# Machine-learning estimates for possibly hypothetical materials (not calculations)

ZnGa2Se4 in Pm was studied in ML-r²SCAN, where its B_0 equals 40.2 GPa.

Within ML-r²SCAN, RbCeO5P in #15 is found to have a formation enthalpy of -2.97 eV atom⁻¹.

Pt3Mo in #194 was studied in ML-r²SCAN, where its formation enthalpy equals -0.24 eV atom⁻¹.

A (100)-oriented surface of X1-lutetium oxyorthosilicate was studied in ML-r²SCAN, where its surface formation energy equals 0.96 J m-2.

the Ni (001)/MgTiO3 (10−14) interface was studied in ML-r²SCAN+rVV10 with HSE06 band edges, where its n-type barrier height equals 1.23 eV.

Within ML-r²SCAN+rVV10 with HSE06 band edges, Pt3Sn(111) on SnO2-ended BaSnO3(001) (cubic perovskite structure) is found to have an n-type barrier height of 0.58 eV.

A (01-12)-oriented surface of Pt9YLa2 in #166 was studied in ML-r²SCAN, where its surface formation energy equals 1.49 J m-2.

AlPt7Ba2As3 in #119 was studied in ML-r²SCAN, where its B_0 equals 125 GPa.

GaAs0.5Sb0.5/Zn0.3125Mg0.6875Se on In0.25Al0.75As(001) was studied in ML-HSE06 with spin–orbit coupling (remark: this method failed a lab check), where its valence band step from the second layer to the first layer equals 2.03 eV.

A (13-3)-oriented surface of bismuth(III) oxide in #12 (from the bulk band edges) was studied in ML-r²SCAN, where its E_vac − E_VBM equals 5.16 eV.

Within ML-HSE06, Li2NbO4·2H2O in P212121 is found to have a predicted band gap E_g of 4.91 eV.

a La3Zr electrode on a-HfSiO4 was studied in ML-r²SCAN (remark: a learned potential made the glass; this method failed a lab check), where its metal gate effective work function equals 3.69 eV.

Au3Pd3Cr2Mg24 in #123 was studied in ML-r²SCAN, where its plasma frequency ω_p equals 4.60 eV.

Nb7Mn7Ta3Y9Si18 in #6 was studied in ML-r²SCAN, where its formation enthalpy equals -0.69 eV atom⁻¹.

A (111)-oriented surface of copper iron selenide in #115 (from the bulk band edges) was studied in ML-HSE06, where its E_vac − E_VBM equals 6.10 eV.

HgGeTe in #156 was studied in ML-HSE06+D3, where its predicted band gap E_g equals 0.00 eV.

NaRb3Br4 in #65 was studied in ML-r²SCAN+rVV10, where its effective mass of a hole (m*_h) equals 3.3 m0.

Within ML-r²SCAN+rVV10, In4ScY3Se6S3 in #65 is found to have a rigidity modulus of 27.7 GPa.

Within ML-r²SCAN+rVV10, amorphous Hf63Y27Cr10 oxide (remark: a learned potential made the glass) is found to have a ρ of 7.89 g/cc.

Within ML-r²SCAN+rVV10, BiMg3As2P in #62 is found to have an effective mass of a hole (m*_h) of 0.48 m0.

GeNbTe3 in P3m1 was studied in ML-r²SCAN, where its plasma frequency ω_p equals 1.96 eV.

Within ML-r²SCAN, a crystalline Ti3AlN4 electrode on a-ZrO2 (remark: a learned potential made the glass; this method failed a lab check) is found to have a metal gate effective work function of 3.61 eV.

Within ML-PBEsol, AlZnCuNi in #99 is found to have a predicted band gap E_g of 0.00 eV.

The point defect Zn_Au in InZn2AuTe4 in #31 was studied in ML-r²SCAN+rVV10 with HSE06 band edges (remark: further charges may be stable), where its (+/0) donor level above the valence band equals 1.14 eV.

Ga7Mo16B16 in #25 was studied in ML-r²SCAN, where its predicted band gap E_g equals 0.00 eV.

A (110)-oriented surface of silver bismuth disulfide in #227 was studied in ML-r²SCAN+rVV10, where its surface formation energy equals 0.60 J m-2.

Within ML-r²SCAN, a CdRu electrode on a-Al2O3 (remark: a learned potential made the glass; this method failed a lab check) is found to have a metal gate effective work function of 3.88 eV.

Within ML-r²SCAN+rVV10 with HSE06 band edges, the Cd (0001)/MgAl2O4 (001) interface is found to have an n-type barrier height of 3.00 eV.

Within ML-r²SCAN with HSE06's shift, amorphous Si84W16 oxide (remark: a learned potential made the glass; this method failed a lab check) is found to have a predicted optical band gap E_g from the Tauc plot of 4.88 eV.

Within ML-r²SCAN+rVV10, a (101)-oriented surface of MnGe4O in #15 is found to have an E_vac − E_F of 4.55 eV.

Within ML-r²SCAN+U, a (210)-oriented surface of Ir2LaKO6 in #31 is found to have an E_vac − E_F of 4.47 eV.

Within ML-HSE06, amorphous Sb26Te74 (remark: a learned potential made the glass) is found to have a predicted gap without tail states of 1.08 eV.